Surrogate-model predictions

Formula  Theory  Remark  W$_{sep}$ [J m⁻²]
R-3m GeSb2Te4(0001) on I41/a CaZnF4(112)  ML-r²SCAN+rVV10  -  0.3
cubic HfN(100)/cubic TbHg(100)  ML-r²SCAN+rVV10  -  2.4
cubic ScPd$_{3}$(110)/orthorhombic InGaN$_{2}$(100) [wurtzite (11-20)]  ML-r²SCAN+rVV10  this method failed a lab check: work of separation  2.3
rhombohedral TeO$_{3}$(01-12)/orthorhombic Ba$_{2}$ZnBi$_{2}$(010)  ML-r²SCAN+rVV10  -  2.7
La(001)/B-ended MoB$_{2}$(0001) (rhombohedral MoB$_{2}$ type)  ML-r²SCAN+rVV10  this method has passed no lab check, and failed one on pairs that react  3.8
cubic PrMg$_{2}$(111)/cubic FeRh(110)  ML-r²SCAN+rVV10  -  2.7
Ag2O (100) covered by BaNiO3 (11-20)  ML-r²SCAN+rVV10  -  1.3
cubic Na(110)/hexagonal K$_{3}$Sb(0001)  ML-r²SCAN+rVV10  this method failed a lab check: work of separation  0.3
hexagonal Ti(10-11)/cubic TaIr$_{3}$(100)  ML-r²SCAN+rVV10  -  6.7
rhombohedral AgScO$_{2}$(01-12)/rhombohedral ZnSnO$_{3}$(11-20)  ML-r²SCAN+rVV10  -  1.2
hexagonal Zr$_{5}$Ge$_{3}$(10-10)/tetragonal Mo$_{2}$B(001)  ML-r²SCAN+rVV10  -  4.4
orthorhombic AuSn$_{4}$(110)/orthorhombic CaCl$_{2}$(100)  ML-r²SCAN+rVV10  this method failed a lab check: work of separation  0.2
Cmcm NiB(010) on R-3m KErTe2(10-14)  ML-r²SCAN+rVV10  this method failed a lab check: work of separation  0.9
orthorhombic TaIrTe$_{4}$(001)/hexagonal Sr(0001)  ML-r²SCAN+rVV10  -  1.2
hexagonal Cr$_{2}$AlC(0001)/rhombohedral Ni$_{3}$S$_{2}$(10-11)  ML-r²SCAN+rVV10  -  3.4
Pnma CoB(210) on P63/mmc Ru(10-10)  ML-r²SCAN+rVV10  -  4.7
Fddd TiSi2(010) on Pmmn TaNi3(001)  ML-r²SCAN+rVV10  -  3.9
cubic Au(111)/monoclinic Ni$_{3}$Sn$_{4}$(001)  ML-r²SCAN+rVV10  -  2.1
V(110)/BaO-ended BaTiO$_{3}$(001) (cubic perovskite type)  ML-r²SCAN+rVV10  this method failed a lab check: a work of adhesion's change between two substrates  1.2
cubic BAs(100)/cubic MgTe$_{2}$(100)  ML-r²SCAN+rVV10  -  1.2
trigonal PdTe$_{2}$(0001)/cubic Pb(111)  ML-r²SCAN+rVV10  -  0.9
Fm-3m InTe(100) on Pm-3m KZnF3(100)  ML-r²SCAN+rVV10  this method failed a lab check: work of separation  0.5
cubic ErMg(100)/cubic NbRuSb(100)  ML-r²SCAN+rVV10  this method failed a lab check: work of separation  2.9
Cmcm YGe(010) on Pnma Ni2Ge(101)  ML-r²SCAN+rVV10  -  2.9
rhombohedral Bi$_{3}$Se$_{4}$(0001)/cubic PaN(111)  ML-r²SCAN+rVV10  -  3.2
tetragonal BaS$_{3}$(100)/cubic TiPtSn(100)  ML-r²SCAN+rVV10  -  1.8
cubic CdS(111)B/rhombohedral Ge$_{4}$As$_{2}$Te$_{7}$(0001)  ML-r²SCAN+rVV10  -  0.4
cubic Ti$_{3}$InN(100)/cubic TiRu(110)  ML-r²SCAN+rVV10  -  4
I4/mmm TiAl3(101) on R-3m SmSI(0001)  ML-r²SCAN+rVV10  this method failed a lab check: work of separation  0.5
cubic Nb$_{3}$Pt(111)/hexagonal ZnS(0001)A  ML-r²SCAN+rVV10  this method failed a lab check: work of separation  2.7
orthorhombic Hf$_{3}$AlN(010)/cubic YH$_{2}$(110)  ML-r²SCAN+rVV10  -  2
cubic Al(100)/cubic Cu$_{3}$NbS$_{4}$(100)  ML-r²SCAN+rVV10  this method failed a lab check: work of separation  1